Q: What does ML-DFT (r2SCAN) give for the BaGa/HfO₂ interface (remark: a learned potential made the glass)?
A: The work of separation with slabs frozen at the interface geometry is 2.14 J/m².

Task: estimate the ML-DFT (r2SCAN) result for melt-quenched amorphous Si₀.₅₂P₀.₃Na₀.₁₈O₁.₈₈ (remark: a learned potential made the glass).
Answer: static dielectric constant 4.71

Task: estimate the ML-HSE06 with spin–orbit coupling result for an InAlAs (In content 18.75%)/In₀.₂₅Al₀.₅₆₂₅Ga₀.₁₈₇₅As₀.₄₃₇₅Sb₀.₅₆₂₅ heterostructure grown on In₀.₆₂₅Al₀.₃₇₅As(001) (remark: this method failed a lab check).
Answer: band offset CBM(In₀.₂₅Al₀.₅₆₂₅Ga₀.₁₈₇₅As₀.₄₃₇₅Sb₀.₅₆₂₅) − CBM(In₀.₁₈₇₅Al₀.₈₁₂₅As) 0.20 eV

Q: What does ML-r2SCAN+U give for the (110) facet of tetragonal CoIrPO₆ (space group P4₂nm)?
A: The E_vac − E_VBM is 6.65 eV.

Q: What does ML-hybrid DFT (HSE06) give for CaZnO2 (space group I-42d)?
A: The estimated bandgap energy is 3.69 eV.

Q: What does ML-DFT (r2SCAN) give for La2TbCrMo2N9 (space group P63)?
A: The static dielectric constant κ is 21.3.

Q: What does ML-DFT (r2SCAN) give for the (201) facet of orthorhombic Nb₄B (space group Cmcm)?
A: The surface formation energy is 2.61 J/m².

Task: estimate the ML-r2SCAN with HSE06 band edges result for NbPt2 on AlGaSb2(110) (remark: this method failed a lab check).
Answer: n-type Schottky barrier 0.47 eV

Q: What does ML-DFT (r2SCAN) give for YZn2In2 (space group I4/mmm)?
A: The estimated bandgap energy is 0.00 eV.

Q: What does ML-r2SCAN+rVV10 give for amorphous Si85Zn15 oxide (remark: a learned potential made the glass)?
A: The formation energy per atom is -2.80 eV atom⁻¹.

Q: What does ML-r2SCAN+U give for orthorhombic CrGe₁₇O₃₆ (space group Pnna)?
A: The shear modulus of elasticity is 144 GPa.

Q: What does ML-r2SCAN+rVV10 give for the (131) surface of RbTl3Te2 (space group C2/m)?
A: The E_vac − E_VBM is 3.93 eV.

Q: What does ML-DFT (r2SCAN) give for hexagonal Li₈TiS₆ (space group P6₃cm)?
A: The r2SCAN high-frequency relative permittivity is 3.97.

Q: What does ML-DFT (r2SCAN) give for the (100) facet of cubic AuAs (space group Fm-3m)?
A: The workfunction is 4.83 eV.

Q: What does ML-hybrid DFT (HSE06) give for La on Zn's site in Zn2Si2As3P (space group C2) (remark: further charges may be stable)?
A: The (0/-1) defect level above the top of the valence band is 1.73 eV.

Q: What does ML-DFT (r2SCAN) give for Mg2MnIr5B2 (space group P4/mbm)?
A: The formation energy is -0.54 eV atom⁻¹.